Estimates, from a fitted model

# ML-estimated bandgap [eV]
Sr3TaGe2O9, 4.41
Ga0.99Ce0.01AsO4, 5.33
Ba0.36Ca0.64NiO2, 1.94
CsP0.85Ge0.15S6, 2.68
CdInGaSe4, 2.12
MnC2(SO)2 (C2/m, monoclinic), 3.40
LiSbSe3Sr, 1.58
Sm0.05Ce0.95S3, 1.88
Cs3PrBr6, 5.15
YPSe2O8, 5.35
TaPrO4, 4.40
Ba0.05Ca0.95B2S4, 3.61
MnNF, 2.78
LiCuP2Se4, 1.65
Tl6CuW0.75Te1.25O10, 2.11
Tl3.98Cs0.02PbSe3, 0.35